{"formula": "Mg2Pd3Sb", "sg": "No. 166", "xc": "ML-r²SCAN", "K [GPa]": 111}
{"formula": "Hf3Sc4SnRu4", "sg": "P-4m2", "xc": "ML-r²SCAN", "minimum unscreened plasma energy over polarizations [eV]": 2.16}